{"compound": "Ti12Fe2P11S5", "space_group": "C2/m", "method": "ML-r²SCAN", "bulk modulus [GPa]": 119}
{"compound": "orthorhombic Ni3As", "space_group": "No. 63", "method": "ML-r²SCAN", "bulk modulus [GPa]": 192}
{"compound": "tetragonal MgCrON", "space_group": "No. 123", "method": "ML-r2SCAN+rVV10", "bulk modulus [GPa]": 212}
{"compound": "hexagonal Hf7LaN8", "space_group": "No. 187", "method": "ML-r²SCAN", "bulk modulus [GPa]": 249}
{"compound": "rhombohedral NdReO3", "space_group": "No. 167", "method": "ML-r2SCAN+U", "bulk modulus [GPa]": 204}
{"compound": "tetragonal Sr2Hf4AgSn3", "space_group": "No. 115", "method": "ML-r²SCAN", "bulk modulus [GPa]": 70}
{"compound": "tetragonal RaAc5Sb2Se4", "space_group": "No. 123", "method": "ML-r2SCAN+rVV10", "bulk modulus [GPa]": 57}
{"compound": "rhombohedral NbZnMo8", "space_group": "No. 166", "method": "ML-r2SCAN+rVV10", "bulk modulus [GPa]": 246}
{"compound": "orthorhombic Al3Ga4Co10Ge14B8", "space_group": "No. 71", "method": "ML-r²SCAN", "bulk modulus [GPa]": 155}
{"compound": "V7Mo24Ge", "space_group": "Fm-3m", "method": "ML-r²SCAN", "bulk modulus [GPa]": 254}
{"compound": "monoclinic Ca7LaZr2", "space_group": "No. 12", "method": "ML-r²SCAN", "bulk modulus [GPa]": 23}
{"compound": "cubic CaPt4Ag", "space_group": "No. 216", "method": "ML-r²SCAN", "bulk modulus [GPa]": 167}
{"compound": "triclinic ZnGe3Al", "space_group": "No. 2", "method": "ML-r²SCAN", "bulk modulus [GPa]": 68}
{"compound": "triclinic V5Se8", "space_group": "No. 2", "method": "ML-r²SCAN", "bulk modulus [GPa]": 58}
{"compound": "tetragonal MnAu6Sn", "space_group": "No. 123", "method": "ML-GGA-PBEsol", "bulk modulus [GPa]": 138}
{"compound": "monoclinic Ce6AsS4", "space_group": "No. 12", "method": "ML-r²SCAN", "bulk modulus [GPa]": 64}
{"compound": "Cs2ZnS2", "space_group": "P-4m2", "method": "ML-r2SCAN+rVV10", "bulk modulus [GPa]": 26}
{"compound": "tetragonal Mn2AlSi15Mo6", "space_group": "No. 99", "method": "ML-r²SCAN", "bulk modulus [GPa]": 209}
{"compound": "Nd5S7", "space_group": "C2/m", "method": "ML-r2SCAN+rVV10", "bulk modulus [GPa]": 78}
{"compound": "orthorhombic NiVSe3", "space_group": "No. 40", "method": "ML-r2SCAN+rVV10", "bulk modulus [GPa]": 39}
{"compound": "orthorhombic ZnSO3", "space_group": "No. 62", "method": "ML-r²SCAN", "bulk modulus [GPa]": 97}
{"compound": "tetragonal NdY4MnN6", "space_group": "No. 119", "method": "ML-r²SCAN", "bulk modulus [GPa]": 161}
{"compound": "ZrAl3Mo11W6", "space_group": "C222", "method": "ML-r²SCAN", "bulk modulus [GPa]": 251}
{"compound": "monoclinic Ti12TlIn2O12", "space_group": "No. 8", "method": "ML-r²SCAN", "bulk modulus [GPa]": 132}